compound	symmetry	system	functional	remark	transition level below conduction band (+1/0) [eV]
ordered Mg₀.₇₅Zn₀.₂₅Te	P-43m	vanadium on the Mg site	ML-HSE06	further charges may be stable	1.8
Cd2Si2AsP3	C2	Nb on Si's site	ML-DD-RSH-CAM	further charges may be stable	1.3
ScNbO₄ (scandium niobium oxide)	P2/c	Nb interstitial	ML-r2SCAN with HSE06 band edges	further charges may be stable	1.1
SrSnO₃ (strontium tin oxide)	I4/mcm	Cl on the O site	ML-HSE06	further charges may be stable	0.0
SrS3	P-421m	Sb on S's site	ML-DD-RSH-CAM	further charges may be stable	2.0
ordered Ga₀.₂₅Al₀.₇₅N	P-43m	Zn on the Ga site	ML-HSE06	further charges may be stable	4.5
Sr₂BiInSe₅ (strontium bismuth indium selenide)	Cmc2₁	Sn on the Bi site	ML-r2SCAN+rVV10 with HSE06 band edges	further charges may be stable	0.9
CeS₂ (cerium sulfide)	Fm-3m	H interstitial defect	ML-r2SCAN with HSE06 band edges	further charges may be stable	0.3
Lu₃ScO₆ (lutetium scandium oxide)	R-3	Cl on the O site	ML-r2SCAN with HSE06 band edges	further charges may be stable	0.8
CaSiF₆	R-3m	F interstitial	ML-r2SCAN with HSE06 band edges	further charges may be stable	8.5
BaBe₂(AsO₄)₂	P2₁/c	antisite Ba on the Be sublattice	ML-DD-RSH-CAM	further charges may be stable	5.4
BaAgP (barium silver phosphide)	P6₃/mmc	antisite Ba on the Ag sublattice	ML-DD-RSH-CAM	further charges may be stable	0.0